Estimated by a model fitted to DFT

We ran ML-estimated HSE06 on the As_N-Co_i pair in wurtzite AlN (remark: shallow levels aren't counted) and found that its distance of the +3/+2 level below the conduction band is 4.87 eV.
When Ga replacing an Al atom next to Na in place of one Al atom in corundum (Al2O3) is calculated with surrogate HSE06 (remark: shallow levels aren't counted), the energy of the 0/-1 transition below the conduction band bottom is 6.91 eV.
When the Re_Ga-Si_As pair in zinc-blende GaAs (space group F-43m) is calculated with ML-predicted HSE06 (remark: shallow levels aren't counted), the CBM-referenced depth of ε(0/-1) is 0.34 eV.
We ran ML-HSE06 on the nearest-neighbour configuration of Mo occupying one Ga site and Be occupying one Ga site in wurtzite GaN (remark: shallow levels aren't counted) and found that its charge transition level (+2/+1) below the conduction band minimum is 1.92 eV.
When a complex of Be in place of one Al atom and Ti at an Al site in cubic AlAs is calculated with estimated HSE06 (remark: shallow levels aren't counted), the 0/-1 level below the conduction band minimum is 0.74 eV.
We ran surrogate HSE06 on substitutional palladium on the silicon sublattice paired with selenium replacing a silicon atom in silicon (remark: shallow levels aren't counted) and found that its E_C − ε(+1/0) is 0.43 eV.
We ran ML-HSE06 on the As_O-V_In complex in crystalline InGaZnO4, with Ga and Zn ordered in rows (remark: shallow levels aren't counted) and found that its transition level below conduction band (+1/0) is 1.02 eV.
We ran ML-estimated HSE06 on an extra Be atom between lattice sites next to the O interstitial in m-HfO2 (remark: shallow levels aren't counted) and found that its charge transition level (+3/+2) below the conduction band minimum is 5.36 eV.
When the Cu interstitial directly beside the Co_Si substitutional defect in 4H-SiC (space group P63mc) is calculated with ML-HSE06 (remark: shallow levels aren't counted), the energy of the 0/-1 transition below the conduction band bottom is 1.65 eV.